Values estimated by a neural network for real and hypothetical materials (not simulated directly)

ML-r²SCAN gives Ru7Pa4Sb6 (Im-3m, cubic) a ρ(300 K) of 124 μΩ-cm.
ML-GGA-PBEsol gives Hg2Ni7Ti3P (R-3, rhombohedral) a ρ(300 K) of 72 μΩ-cm.
ML-r²SCAN gives NiScGe3 (Cmmm, orthorhombic) a ρ(300 K) of 32 μΩ-cm.
ML-r²SCAN gives Sn2Cu6Ga3Zr6 (P6_3/mmc, hexagonal) a ρ(300 K) of 76 μΩ-cm.
ML-GGA-PBEsol predicts that YMg3ZrZn3Si4 (P4/mbm) has a ρ(300 K) of 28 μΩ-cm.
ML-r²SCAN predicts that Au3RuY4 (P4/mmm, tetragonal) has a ρ(300 K) of 22 μΩ-cm.
ML-GGA-PBEsol gives Al3CuNi (Cmcm, orthorhombic) a ρ(300 K) of 7 μΩ-cm.
ML-PBEsol + SOC predicts that PaSn (Immm) has a ρ(300 K) of 55 μΩ-cm.
ML-r²SCAN predicts that SmCo2Ge2 (I4/mmm) has a ρ(300 K) of 19 μΩ-cm.
ML-r²SCAN predicts that Ni3TiSi2 (C2/m, monoclinic) has a ρ(300 K) of 70 μΩ-cm.
ML-r²SCAN predicts that SnRhNd (P-62m, hexagonal) has a ρ(300 K) of 89 μΩ-cm.
ML-r²SCAN predicts that ZrIn7CuSn3Au6 (P-6m2) has a ρ(300 K) of 26 μΩ-cm.
ML-r²SCAN predicts that Na2Sr (P63/mmc) has a ρ(300 K) of 15 μΩ-cm.
ML-r²SCAN predicts that Ti3O2N2 (Cmmm, orthorhombic) has a ρ(300 K) of 34 μΩ-cm.
ML-r²SCAN predicts that SnY4Te3 (P2/c, monoclinic) has a ρ(300 K) of 28 μΩ-cm.
ML-r²SCAN predicts that TiCuTe2 (P2_1/m, monoclinic) has a ρ(300 K) of 121 μΩ-cm.
ML-r²SCAN gives Ir2Ga3Ti13N12 (I4/mmm, tetragonal) a ρ(300 K) of 46 μΩ-cm.
ML-PBEsol + SOC predicts that Sn2Ni9Hf (R-3m, rhombohedral) has a ρ(300 K) of 44 μΩ-cm.
ML-r²SCAN gives CrGaGe3W7 (P-6m2, hexagonal) a ρ(300 K) of 43 μΩ-cm.
ML-r²SCAN gives Pt2CuNi2Lu (Cmmm, orthorhombic) a ρ(300 K) of 13 μΩ-cm.
ML-r²SCAN gives Ni4Cu9Co3Y2Sr6 (Fmmm, orthorhombic) a ρ(300 K) of 38 μΩ-cm.
ML-r²SCAN gives Nb2Al6Co (P-62m, hexagonal) a ρ(300 K) of 33 μΩ-cm.
ML-r²SCAN gives Zn4Sr (Cmcm, orthorhombic) a ρ(300 K) of 24 μΩ-cm.
ML-GGA-PBEsol gives CoMn2Ge3 (Cmmm, orthorhombic) a ρ(300 K) of 26 μΩ-cm.